monolayer BiOBr on PtTe was studied in ML-r²SCAN+rVV10, where its ideal work of separation (unrelaxed) equals 0.24 J/m^2.
Within ML-r²SCAN+rVV10, 1L-GaTe contacted by Mg (101̄0) is found to have an ideal work of separation (unrelaxed) of 0.32 J/m^2.